Estimated by a model fitted to DFT

At the ML-estimated r²SCAN+rVV10 level, cubic ScPd3(100) deposited on fcc Pt(111) shows an interfacial work of separation of 4.49 J/m^2.